Estimated by a model fitted to DFT

ML-predicted r²SCAN+rVV10 gives cubic HoTl (111)/B2 ErMg (110) a work of separation of 2 J m⁻².

ML-predicted r²SCAN+rVV10 predicts that R-3m Y2C(0001) on Fm-3m SnF3(111) (remark: this method failed a lab check: work of separation) has a work of separation of 4.39 J m⁻².

ML-predicted r²SCAN+rVV10 gives monoclinic As2Te3 (100)/orthorhombic CsS (011) a work of separation of 0.2 J m⁻².

ML-predicted r²SCAN+rVV10 predicts that cubic ScPd3 (110)/fcc Pb (100) has a work of separation of 2.47 J m⁻².

ML-predicted r²SCAN+rVV10 predicts that the TiN (001)/BeAl2O4 (100) interface (remark: this method failed a lab check: a work of adhesion's change between two substrates) has a work of separation of 1.13 J m⁻².

ML-predicted r²SCAN+rVV10 predicts that cubic Fe (110)/fcc Pt (111) has a work of separation of 5.06 J m⁻².

ML-predicted r²SCAN+rVV10 gives cubic ZrOS (110)/rhombohedral Ba3As2O8 (01-12) a work of separation of 1.34 J m⁻².

ML-predicted r²SCAN+rVV10 predicts that Pm-3m TiTc(110) on Im-3m W(110) has a work of separation of 6.81 J m⁻².

ML-predicted r²SCAN+rVV10 gives WC-type ZrTe (10-10)/orthorhombic PtGe2 (110) a work of separation of 0.73 J m⁻².

ML-predicted r²SCAN+rVV10 predicts that cubic ZrRu (110)/orthorhombic CaTi2O4 (010) has a work of separation of 2.85 J m⁻².

ML-predicted r²SCAN+rVV10 predicts that cubic Sc3InN (110)/cubic GaN (110) (remark: this method failed a lab check: work of separation) has a work of separation of 2.69 J m⁻².

ML-predicted r²SCAN+rVV10 gives orthorhombic PdSi (011)/rhombohedral Th3N4 (0001) (remark: this method failed a lab check: work of separation) a work of separation of 2.05 J m⁻².